Estimates from a network trained on simulations for known or invented materials.

ML-r²SCAN+rVV10 with HSE06 band edges gives the Ir(111)–HfGeO₄(112) interface an electron barrier of 3.15 eV.

ML-r²SCAN, quasi-harmonic to first order gives TiTaPb (P4/nmm) a mean linear thermal expansion at 300 K by r2SCAN of 9.3 10⁻⁶/K.